Predictions of a model fitted to DFT for possibly hypothetical materials.

## Ge3 Mg2 O8 in P4₃32
ML-r2SCAN results
direction-averaged coefficient of linear thermal expansion (CLTE) at room temperature: 5.2 10⁻⁶/K

## Nb1 S2 Se2 Ta1 in P-3m1
ML-r2SCAN results
direction-averaged coefficient of linear thermal expansion (CLTE) at room temperature: 12.4 10⁻⁶/K

## BL NbOBr₂
ML-r2SCAN+rVV10 results
remark: this method failed a lab check
work of separation: 0.226 J/m2

## Cl6 Mg1 Rb1 in R-3m
ML-HSE06 results
predicted bandgap: 0.00 eV

## CuGaSe₂(101) (I-42d) covered by K₂PdCl₆(100) (Fm-3m)
ML-r2SCAN+rVV10 with HSE06 band edges results
VBO (film relative to the substrate): -1.50 eV

## Sc4Pd3As in R-3m
ML-r2SCAN results
bulk modulus B0: 111 GPa

## a-Se₀.₅₄As₀.₂₈Sb₀.₁₈
ML-r2SCAN+rVV10 results
remark: a learned potential made the glass
mass density: 4.81 g cm⁻³

## Ga2Te3 in Cc, (010) surface
ML-r2SCAN+rVV10 results
valence band maximum below the vacuum level: 5.10 eV